# Machine-learning estimates for real and hypothetical materials

We ran ML-r2SCAN+rVV10 on a-Al0.62Na0.38O0.48N0.43 (remark: a learned potential made the glass) and found that its density is 2.81 g/cm^3.
We ran ML-r2SCAN+rVV10 on a-As48Sb17Se35 (at.%) (remark: a learned potential made the glass) and found that its density is 4.92 g/cm^3.
We ran ML-r2SCAN+rVV10 on amorphous Au49Al32B19 oxide (remark: a learned potential made the glass) and found that its density is 6.22 g/cm^3.
We ran ML-r2SCAN+rVV10 on a-Ga62S38 (at.%) (remark: a learned potential made the glass) and found that its density is 4.24 g/cm^3.
When a-Al2O3–SiO2–La2O3 (70.5 mol% Al2O3, 21.4 mol% SiO2, 8 mol% La2O3) is calculated with ML-r2SCAN+rVV10 (remark: a learned potential made the glass), the density is 3.45 g/cm^3.
When amorphous Fe65B18Ba17 is calculated with ML-DFT-r2SCAN (remark: a learned potential made the glass), the density is 5.99 g/cm^3.
We ran ML-r2SCAN+rVV10 on amorphous Hf70Zr30 oxynitride with 50% N (remark: a learned potential made the glass) and found that its density is 8.74 g/cm^3.
When a-La2O3–TiO2–GeO2 (38.9 mol% La2O3, 40.3 mol% TiO2, 20.8 mol% GeO2) is calculated with ML-r2SCAN+rVV10 (remark: a learned potential made the glass), the density is 5.46 g/cm^3.
When amorphous W50Mo26Hf24 oxide is calculated with ML-r2SCAN+rVV10 (remark: a learned potential made the glass), the density is 5.70 g/cm^3.
When a-In14Ag3As19Se64 (at.%) is calculated with ML-r2SCAN+rVV10 (remark: a learned potential made the glass), the density is 4.95 g/cm^3.
When amorphous Al76Si9B8Ag7 oxide is calculated with ML-r2SCAN+rVV10 (remark: a learned potential made the glass), the density is 3.25 g/cm^3.
We ran ML-r2SCAN+rVV10 on a-As25Sb27Se48 (at.%) (remark: a learned potential made the glass) and found that its density is 5.03 g/cm^3.
We ran ML-r2SCAN+rVV10 on a-Ge41Te22Se37 (at.%) (remark: a learned potential made the glass) and found that its density is 4.86 g/cm^3.
We ran ML-r2SCAN+rVV10 on amorphous Si11Se75Te14 (remark: a learned potential made the glass) and found that its density is 4.22 g/cm^3.
When amorphous Pb29Bi28Ti25La18 oxide is calculated with ML-r2SCAN+rVV10 (remark: a learned potential made the glass), the density is 7.11 g/cm^3.
We ran ML-r2SCAN+rVV10 on a-Si34Te9Se57 (at.%) (remark: a learned potential made the glass) and found that its density is 3.38 g/cm^3.
When a-Ta0.93B0.07O1.09N0.89 is calculated with ML-r2SCAN+rVV10 (remark: a learned potential made the glass), the density is 8.55 g/cm^3.
When amorphous Fe78Ni11Zr6Y5 alloy (at.%) is calculated with ML-DFT-r2SCAN (remark: a learned potential made the glass), the density is 7.44 g/cm^3.
We ran ML-DFT-r2SCAN on amorphous Fe52Ni21B27 alloy (at.%) (remark: a learned potential made the glass) and found that its density is 7.47 g/cm^3.
We ran ML-r2SCAN+rVV10 on a-Ge37As19P44 (at.%) (remark: a learned potential made the glass) and found that its density is 4.06 g/cm^3.
We ran ML-r2SCAN+rVV10 on a-Al2O3-B2O3 (molar ratio 90:10) (remark: a learned potential made the glass) and found that its density is 3.08 g/cm^3.
We ran ML-r2SCAN+rVV10 on amorphous Zr70Sr30 oxide (remark: a learned potential made the glass) and found that its density is 5.07 g/cm^3.
When a-La2O3–ZrO2–HfO2 (25 mol% La2O3, 43.7 mol% ZrO2, 31.2 mol% HfO2) is calculated with ML-r2SCAN+rVV10 (remark: a learned potential made the glass), the density is 6.72 g/cm^3.
When a-SiO2–SrO–Na2O (50.3 mol% SiO2, 45 mol% SrO, 4.7 mol% Na2O) is calculated with ML-r2SCAN+rVV10 (remark: a learned potential made the glass), the density is 3.50 g/cm^3.